Source of all values: a machine-learned model estimating the named method's output, not calculations or measurements. Some random noise has been added.

Checked the ML-predicted HSE06 binding energy for the Au_i defect directly beside one Cu atom in an interstitial position in rutile SnO2 (remark: all defects neutral) and got 1.2 eV.
The ML-predicted HSE06 number for the pair stabilization energy (energy saved by combining two neutral defects into a neutral complex) of a single Cu atom replacing Ge immediately neighbouring a vacancy on the Si sublattice in SiGe, ordered as zinc blende (the real alloy is random) is 1.0 eV.
With the ML-predicted HSE06 functional, the neutral-pair binding energy (positive when the pair is more stable than its separate neutral parts) for monoclinic HfO2 containing Ni substituting for Hf and an interstitial Co atom as nearest neighbours works out to about 5.2 eV.
We report the ML-predicted HSE06 pair binding energy (energy of the isolated neutral defects minus that of the neutral pair) for vanadium at a site normally held by Ge in the first coordination shell of the Be_Ge substitutional defect in germanium as about 0.4 eV.
Property: energy of segregation (dopant at the optimal interface site minus dopant in the semiconductor); system: In on a host lattice site at the boundary between Si(001) and a film of Sn (remark: an idealized interface); ML-predicted r2SCAN value: -1.03 eV.
The entry for Sr substituting for Ge in the first coordination shell of Co substituting for Si in SiGe (F-43m) (remark: all defects neutral) records the ML-predicted HSE06 defect-pair binding energy as 2.2 eV.
Applied to the C_i defect in the interfacial region of amorphous Si0.9Ge0.1O2/Si(001) (remark: an idealized interface; a learned potential made the glass), ML-predicted r2SCAN gives the segregation energy (dopant energy at the best interface site minus that inside the semiconductor) as about -1.04 eV.
ML-predicted HSE06 predicts the defect-pair binding energy (all species neutral, positive for attraction) for a complex of substitutional Pt on the Ga site and the Ni-on-Ga substitution at nearest-neighbour separation in GaAs to be 0.6 eV.
Next is one Co atom in an interstitial position adjacent to C at a site normally held by O in Sc2O3, where ML-predicted HSE06 puts the pair dissociation energy (energy needed to split the neutral pair into isolated neutral defects) at 5.34 eV.
